A fitted model's guesses for known or invented materials.

formula & symmetry & functional & reflectivity (650 nm) [%] \\
\hline
Ag1 La2 Nb1 & P4/mmm, No. 123 & ML-r2SCAN meta-GGA & 64 \\
Ag2 Mg4 Rh1 & R-3m, No. 166 & ML-r2SCAN meta-GGA & 66 \\
Pt2 Sc1 Y2 & P4/mbm, No. 127 & ML-r2SCAN meta-GGA & 58 \\
As1 Ni2 Po4 S1 & P-6m2, No. 187 & ML-r2SCAN meta-GGA & 61 \\
Nb1 P4 Ti3 & P3m1, No. 156 & ML-r2SCAN meta-GGA & 53 \\
As1 Pt8 Ti2 & Immm, No. 71 & ML-r2SCAN meta-GGA & 58 \\
Al9 La1 Ni1 & P63/mmc, No. 194 & ML-r2SCAN meta-GGA & 71 \\
Cr1 Ir4 V3 & P1, No. 1 & ML-r2SCAN meta-GGA & 61 \\
Zr3Fe4Si2 & P-62m & ML-r2SCAN meta-GGA & 54 \\
YZnPt2 & Amm2 & ML-r²SCAN+rVV10 & 58 \\
As1 Cu2 Dy8 Ga4 Ni4 & Im-3, No. 204 & ML-r2SCAN meta-GGA & 54 \\
Ru2 Ti1 V1 & Fm-3m, No. 225 & ML-r2SCAN meta-GGA & 60 \\
Cu2 In3 Pd2 & Cmmm, No. 65 & ML-r2SCAN meta-GGA & 64 \\
TiNb3W4C8 & P63/mmc & ML-r2SCAN meta-GGA & 50 \\
In3Ga3Cu10AgAu & Imm2 & ML-r2SCAN meta-GGA & 73 \\
Ba1 Mg6 Pd2 Sn1 & P4/mmm, No. 123 & ML-r2SCAN meta-GGA & 56 \\
Al15 In10 Pt15 Sc4 Zr6 & Pnma, No. 62 & ML-r2SCAN meta-GGA & 53 \\
Sr2Ca2Ni3Bi8 & R3m & ML-r²SCAN+rVV10 & 61 \\
Se1 Sn1 Sr1 & I4/mmm, No. 139 & ML-r²SCAN+rVV10 & 55 \\
In6 Pd1 Zn5 & P2/m, No. 10 & ML-r2SCAN meta-GGA & 81 \\
Co2NiPt3 & C2/m & ML-r2SCAN meta-GGA & 69 \\
Au1 Mg1 Pd1 Y1 & R3m, No. 160 & ML-r2SCAN meta-GGA & 69 \\
CoPt5Sn & P4/mmm & ML-r2SCAN meta-GGA & 66 \\
C1 Mn3 Pd2 Sc2 & P-4, No. 81 & ML-r2SCAN meta-GGA & 51 \\
Ir2 Mg3 Rh1 & P4/mmm, No. 123 & ML-r2SCAN meta-GGA & 62 \\
La2Mn & Pmmn & ML-r2SCAN meta-GGA & 63 \\
Mn6Bi2NS & Fm-3m & ML-r²SCAN+rVV10 & 50 \\
Ag1 Au5 Zn4 & P4/mmm, No. 123 & ML-r2SCAN meta-GGA & 85 \\
Ta6Mn18Nb6GaSi & P6/mmm & ML-r2SCAN meta-GGA & 59 \\
Au4 Bi2 Ni1 Pt7 & Pm, No. 6 & ML-r2SCAN meta-GGA & 65 \\
Nb2 Si6 Ta1 & C222, No. 21 & ML-r2SCAN meta-GGA & 50 \\
Bi3 Cu1 Sn1 Sr2 Zr6 & Fmmm, No. 69 & ML-r2SCAN meta-GGA & 46 \\